At the ML-HSE level, Pd on Ga's site in GaAl4Sb5 (Imm2) (remark: further charges may be stable) shows an E(0/-) - E_VBM of 0.48 eV.